rhombohedral HfY$_3$LiK$_2$S$_8$ in #166 was studied in ML-DFT (r2SCAN), where its effective mass of electrons equals 0.71 m_e.
monoclinic BaGa$_2$O$_9$P$_2$ in #5 was studied in ML-r2SCAN+U, where its effective mass of electrons equals 0.50 m_e.
trigonal CuLaTeSe in #156 was studied in ML-r2SCAN+rVV10, where its effective mass of electrons equals 0.80 m_e.
orthorhombic InMgLiTeSe$_2$ in #24 was studied in ML-r2SCAN+rVV10, where its effective mass of electrons equals 0.253 m_e.
orthorhombic Sn$_2$PdSrO$_6$ in #65 was studied in ML-DFT (r2SCAN), where its effective mass of electrons equals 0.57 m_e.
trigonal WSc$_2$Ba$_3$O$_9$ in #164 was studied in ML-r2SCAN+U, where its effective mass of electrons equals 1.13 m_e.
orthorhombic K$_2$BiWO$_8$P in #73 was studied in ML-DFT (r2SCAN), where its effective mass of electrons equals 2.45 m_e.
orthorhombic Ag$_2$CeCs$_2$Se$_4$ in #62 was studied in ML-DFT (r2SCAN), where its effective mass of electrons equals 30 m_e.
Within ML-r2SCAN+rVV10, orthorhombic ScSeI in #59 is found to have an effective mass of electrons of 1.35 m_e.
Mg8Sn3Ge in Pm-3m was studied in ML-DFT (r2SCAN), where its effective mass of electrons equals 0.274 m_e.
Within ML-r2SCAN+U, triclinic cesium rubidium molybdenum fluoride CsRb2MoF8 in P-1 is found to have an effective mass of electrons of 14.7 m_e.
Within ML-DFT (r2SCAN), orthorhombic InLi$_5$O$_4$ in #59 is found to have an effective mass of electrons of 0.52 m_e.